Estimates, from a fitted model

Key facts about Cs₂HgF₀.₁₂I₃.₈₈
• ML-estimated band gap: 3.4 eV